Learned estimates of DFT results:

compound  space group  case  functional  remark  result
CuAu(101) on WO3(010) (monoclinic tungsten trioxide structure)  -  -  ML-r²SCAN+rVV10  this method failed a lab check  work of separation 0.57 J/m²
yttrium zirconate (Y2Zr2O7)  Amm2, No. 38  V(O)⁰ defect, O-rich regime  ML-r2SCAN  -  formation energy 5.86 eV
(1 0 2) Zn2SeS surface  I-42d, No. 122  -  ML-r²SCAN+rVV10  -  ionization energy 6.14 eV
amorphous silicon-arsenic-sulfur (19 at.% Si, 40 at.% As and 41 at.% S)  -  -  ML-HSE06  a learned potential made the glass  estimated gap without tail states 2.52 eV
Ce3ZnSbS7  P63, No. 173  T = 300 K  ML-r2SCAN  -  isotopically pure lattice thermal conductivity 1.07 W/(m K)
InAl2F9  P321, No. 150  T = 300 K  ML-r2SCAN  -  isotopically pure lattice thermal conductivity 4.3 W/(m K)
tungsten-tantalum amorphous alloy (64 at.% W and 36 at.% Ta)  -  -  ML-r2SCAN  a learned potential made the glass; the modulus is about 15% above a fully relaxed glass's  Young's modulus 197 GPa
a-(Te0.85Ti0.08Zr0.07)O2  -  -  ML-r²SCAN+rVV10  a learned potential made the glass  density 5.41 g/cm³
RhGa/Ge (111) contact  -  -  ML-r2SCAN  -  interface energy 0.69 J/m²
barium selenate (BaSeO4)  I-42m, No. 121  O(i) defect, in the growth limit that most favours this defect  ML-r²SCAN with HSE06 band edges  further charges may be stable  formation energy with Fermi level in mid gap 2.58 eV
Au2SiSe3  P21/c, No. 14  -  ML-HSE06  -  electronic permittivity 6.58
BeFe8GePd7Pt2  P4/nmm, No. 129  Be diffusion via vacancies, path: the easiest  ML-r²SCAN on a learned potential's paths  -  migration barrier 1.76 eV